# Approximate values from a learned model for possibly hypothetical materials (not simulated directly)

ML-HSE06 with spin–orbit coupling run on GaAs/In0.6875Al0.25Ga0.0625As0.5P0.5, strained to GaP (001) (remark: this method failed a lab check) finished: conduction-band edge of In0.6875Al0.25Ga0.0625As0.5P0.5 above that of GaAs = -0.31 eV
ML-HSE06 with spin–orbit coupling run on Zn0.875Hg0.125Te/MgTe0.375Se0.625, strained to MgS0.25Te0.75 (001) (remark: this method failed a lab check) finished: conduction-band edge of MgSe0.625Te0.375 above that of Hg0.125Zn0.875Te = 0.24 eV
ML-HSE06 with spin–orbit coupling run on Ge/Ge0.40625Si0.59375, strained to GaAs (110) (remark: this method failed a lab check) finished: conduction-band edge of Si0.59375Ge0.40625 above that of Ge = -0.20 eV
ML-HSE06 with spin–orbit coupling run on GaSb0.0625As0.9375/AlP, strained to GaAs (001) (remark: this method failed a lab check) finished: conduction-band edge of AlP above that of GaAs0.9375Sb0.0625 = -0.30 eV
ML-HSE06 with spin–orbit coupling run on GaAs/Ge0.25Si0.75, strained to InP (001) (remark: this method failed a lab check) finished: conduction-band edge of Si0.75Ge0.25 above that of GaAs = -0.30 eV
ML-HSE06 with spin–orbit coupling run on Cd0.4375Hg0.5625Se/Al0.75In0.25Sb, strained to ZnTe (110) (remark: this method failed a lab check) finished: conduction-band edge of In0.25Al0.75Sb above that of Hg0.5625Cd0.4375Se = 1.55 eV
ML-HSE06 with spin–orbit coupling run on In0.625Ga0.375As0.6875P0.3125/Hg0.125Cd0.8125Mg0.0625S0.9375Se0.0625 on In0.125Al0.875Sb(001) (remark: this method failed a lab check) finished: conduction-band edge of Hg0.125Cd0.8125Mg0.0625S0.9375Se0.0625 above that of In0.625Ga0.375As0.6875P0.3125 = 0.20 eV
ML-HSE06 with spin–orbit coupling run on Ga0.375Al0.625As/Ge, strained to GaAs (001) (remark: this method failed a lab check) finished: conduction-band edge of Ge above that of Al0.625Ga0.375As = -0.22 eV
ML-HSE06 with spin–orbit coupling run on AlP0.4375As0.5625/In0.6875Al0.3125As0.4375P0.5625, strained to InP (001) (remark: this method failed a lab check) finished: conduction-band edge of In0.6875Al0.3125As0.4375P0.5625 above that of AlAs0.5625P0.4375 = 0.09 eV
ML-HSE06 with spin–orbit coupling run on GaSb/In0.125Ga0.875Sb on InP(001) (remark: this method failed a lab check) finished: conduction-band edge of In0.125Ga0.875Sb above that of GaSb = -0.11 eV
ML-HSE06 with spin–orbit coupling run on GaP0.875As0.125/AlAs, strained to GaP0.8125Sb0.1875 (001) (remark: this method failed a lab check) finished: conduction-band edge of AlAs above that of GaAs0.125P0.875 = -0.23 eV
ML-HSE06 with spin–orbit coupling run on In0.1875Ga0.8125As0.25Sb0.75/Al0.8125Ga0.1875As0.125Sb0.875, strained to Al0.625Ga0.375As (001) (remark: this method failed a lab check) finished: conduction-band edge of Al0.8125Ga0.1875As0.125Sb0.875 above that of In0.1875Ga0.8125As0.25Sb0.75 = -0.02 eV
ML-HSE06 with spin–orbit coupling run on AlP0.1875N0.8125/Al0.25Ga0.75As0.625Sb0.375, strained to GaAs (001) (remark: this method failed a lab check) finished: conduction-band edge of Al0.25Ga0.75As0.625Sb0.375 above that of AlN0.8125P0.1875 = -0.20 eV
ML-HSE06 with spin–orbit coupling run on CdSe0.125S0.875/InAs, strained to Ge (110) (remark: this method failed a lab check) finished: conduction-band edge of InAs above that of CdS0.875Se0.125 = -0.10 eV
ML-HSE06 with spin–orbit coupling run on Hg0.375Zn0.625Se/Cd0.875Mg0.125S on ZnTe(110) (remark: this method failed a lab check) finished: conduction-band edge of Cd0.875Mg0.125S above that of Hg0.375Zn0.625Se = 0.49 eV
ML-HSE06 with spin–orbit coupling run on In0.5Ga0.5As0.5P0.5/AlSb on GaAs(001) (remark: this method failed a lab check) finished: conduction-band edge of AlSb above that of In0.5Ga0.5As0.5P0.5 = 0.11 eV
ML-HSE06 with spin–orbit coupling run on Ga0.375In0.625As/GaAs, strained to GaAs (001) (remark: this method failed a lab check) finished: conduction-band edge of GaAs above that of In0.625Ga0.375As = 0.47 eV
ML-HSE06 with spin–orbit coupling run on Ge0.875Si0.125/Ge0.28125Si0.71875, strained to Si0.875Ge0.125 (001) (remark: this method failed a lab check) finished: conduction-band edge of Si0.71875Ge0.28125 above that of Si0.125Ge0.875 = -0.24 eV
ML-HSE06 with spin–orbit coupling run on AlAs/InAs0.125P0.875 on InP(001) (remark: this method failed a lab check) finished: conduction-band edge of InAs0.125P0.875 above that of AlAs = -0.39 eV
ML-HSE06 with spin–orbit coupling run on Ga0.125In0.875As/Al0.75In0.25Sb, strained to GaAs (001) (remark: this method failed a lab check) finished: conduction-band edge of In0.25Al0.75Sb above that of In0.875Ga0.125As = 0.56 eV
ML-HSE06 with spin–orbit coupling run on Ga0.75In0.25Sb/AlSb, strained to In0.25Ga0.75As (001) (remark: this method failed a lab check) finished: conduction-band edge of AlSb above that of In0.25Ga0.75Sb = 0.00 eV
ML-HSE06 with spin–orbit coupling run on Ga0.4375Al0.5625As/Al0.125Ga0.875As0.4375Sb0.5625, strained to InP (110) (remark: this method failed a lab check) finished: conduction-band edge of Al0.125Ga0.875As0.4375Sb0.5625 above that of Al0.5625Ga0.4375As = 0.05 eV
ML-HSE06 with spin–orbit coupling run on In0.3125Al0.3125Ga0.375As0.3125Sb0.6875/InAs, strained to In0.375Al0.625Sb (110) (remark: this method failed a lab check) finished: conduction-band edge of InAs above that of In0.3125Al0.3125Ga0.375As0.3125Sb0.6875 = -0.76 eV
ML-HSE06 with spin–orbit coupling run on In0.125Ga0.875As/In0.25Al0.75P on GaAs(001) (remark: this method failed a lab check) finished: conduction-band edge of In0.25Al0.75P above that of In0.125Ga0.875As = 0.08 eV
ML-HSE06 with spin–orbit coupling run on GaSb0.6875As0.3125/Ga0.1875In0.8125As, strained to InAs (001) (remark: this method failed a lab check) finished: conduction-band edge of In0.8125Ga0.1875As above that of GaAs0.3125Sb0.6875 = -0.54 eV
ML-HSE06 with spin–orbit coupling run on Ga0.25Al0.75P/Zn0.25Cd0.125Mg0.625S0.875Te0.125, strained to InP (001) (remark: this method failed a lab check) finished: conduction-band edge of Zn0.25Cd0.125Mg0.625S0.875Te0.125 above that of Al0.75Ga0.25P = 0.40 eV
ML-HSE06 with spin–orbit coupling run on AlP/In0.3125Al0.5Ga0.1875P, strained to GaAs (110) (remark: this method failed a lab check) finished: conduction-band edge of In0.3125Al0.5Ga0.1875P above that of AlP = 0.31 eV
ML-HSE06 with spin–orbit coupling run on GaP0.4375As0.5625/GaP, strained to In0.5625Ga0.4375P (001) (remark: this method failed a lab check) finished: conduction-band edge of GaP above that of GaAs0.5625P0.4375 = -0.21 eV
ML-HSE06 with spin–orbit coupling run on InP/In0.6875Ga0.3125As0.5P0.5, strained to GaSb (001) (remark: this method failed a lab check) finished: conduction-band edge of In0.6875Ga0.3125As0.5P0.5 above that of InP = -0.21 eV
ML-HSE06 with spin–orbit coupling run on Ga0.625In0.375N/Al0.9375In0.0625N, strained to InAs (0001) (remark: this method failed a lab check) finished: conduction-band edge of In0.0625Al0.9375N above that of In0.375Ga0.625N = 1.38 eV
ML-HSE06 with spin–orbit coupling run on In0.4375Ga0.5625As0.625Sb0.375/AlAs0.5625Sb0.4375 on AlSb(001) (remark: this method failed a lab check) finished: conduction-band edge of AlAs0.5625Sb0.4375 above that of In0.4375Ga0.5625As0.625Sb0.375 = 0.75 eV
ML-HSE06 with spin–orbit coupling run on InP/In0.375Al0.625As0.5625P0.4375, strained to In0.875Ga0.125As (001) (remark: this method failed a lab check) finished: conduction-band edge of In0.375Al0.625As0.5625P0.4375 above that of InP = 0.42 eV